Approximate values from a learned model for known or invented materials (not calculations)

At the ML-r2SCAN shifted to the HSE06 gap level, the Cs-K-Cd-Sn compound CsK3Cd2Sn2 [Pm, monoclinic] shows a direct absorption onset at α = 10 μm⁻¹ of 1.44 eV.
According to ML-r2SCAN shifted to the HSE06 gap, the potassium zirconium molybdenum oxide K2ZrMo3O12 [C2/c, monoclinic] has a photovoltaic efficiency limit of a 0.5 μm film from direct optical transitions of 0.0 %.
According to ML-r2SCAN+U shifted to the HSE06 gap, Ni13Al4As2Si2O28 [C2/m, monoclinic] has a static refractive index n(0) of 1.95.
According to ML-r2SCAN+rVV10, the strontium tin arsenide SrSnAs2 [Pm, monoclinic] has an imaginary part of the dielectric constant due to interband transitions at 3 eV of 13.0.
At the ML-r2SCAN level, Sr5Ga2O3Sn [P-6m2, hexagonal] shows a minimum principal-axis bare plasma energy ħω_p,min of 0.75 eV.
According to ML-r2SCAN+U, the calcium ruthenium fluoride CaRuF6 [P-1, triclinic] has an estimated a_V (lowest direct gap) of 0.07 eV.
According to ML-r2SCAN with spin–orbit coupling, C8H11I2N3O4 [P-1, triclinic] has a valence-band spin-splitting coefficient α of 0.0000 eV Å.
At the ML-r2SCAN level, CRh2Pt5 [Fmmm, orthorhombic] shows an estimated band-gap energy (incl. SOC) of 0.00 eV.
According to ML-HSE06, GdIn2O4 [C2/m] has a birefringence of 0.247.
At the ML-r2SCAN+rVV10 level, Cs6H4S [Cmcm, orthorhombic] shows a m_e*[001] of 1.06 m₀.
According to ML-r2SCAN, B4PtCu4 [I4/mmm, tetragonal] has a maximum sphere-projected spin moment of 0.33 Bohr magnetons.
According to ML-r2SCAN, the copper gold fluoride Cu2AuF8 [P-1, triclinic] has a magnetic transition temperature from mean-field theory (MFT) of 138 K.
At the ML-r2SCAN+rVV10 level, the Hf-Bi compound Hf3Bi [Pm-3n, cubic] shows an imaginary part of the dielectric constant due to interband transitions at 2 eV of 22.6.
At the ML-HSE06 level, the (100) surface of yttrium aluminum hafnium oxide YAlHfO5 [Pbam, orthorhombic] (from the bulk band edges) shows an electron affinity (EA) of 0.76 eV.
At the ML-r2SCAN+rVV10 with HSE06 band edges level, the palladium(100) (Fm-3m)/indium nitride (10-10) (P6_3mc) interface (remark: this method failed a lab check) shows a p-type Schottky barrier height of 1.08 eV.
At the ML-r2SCAN level, the titanium cobalt nickel germanide TiCoNiGe [I-4m2, tetragonal] shows a bulk resistivity times mean free path along the axis where the product is largest of 32.2 ×10⁻¹⁶ Ω m².
At the ML-r2SCAN level, Ir13Al3 [Amm2] shows an imaginary part of the dielectric constant due to interband transitions at 1.25 eV of 52.3.
At the ML-r2SCAN shifted to the HSE06 gap level, Li2ZnW2O8 [P-1] shows a 589 nm birefringence of 0.138.
At the ML-r2SCAN level, the Sr-Ta-Zn compound Sr3TaZn3 [C2/m, monoclinic] shows a Debye temperature of 186 K.
At the ML-r2SCAN+rVV10 level, C12H6F4O2Zn [Pc, monoclinic] shows an average volume per atom of 10.7 Å³/atom.
According to ML-r2SCAN+rVV10, the manganese tin telluride MnSn3Te4 [Cmmm, orthorhombic] has a crystal binding energy relative to isolated atoms of 3.29 eV per atom.
According to ML-r2SCAN, WNBr3 [P-1, triclinic] (300 K) has a lattice thermal conductivity at a crystallite size of 100 nm of 1.12 W/mK.
According to ML-r2SCAN, the Rh-Ca compound Rh7Ca [Fm-3m, cubic] has a lowest plasmon energy of 9.4 eV.
At the ML-r2SCAN level, the calcium ruthenium phosphide Ca2Ru12P7 [P-6, hexagonal] shows a minimum principal-axis bare plasma energy ħω_p,min of 1.19 eV.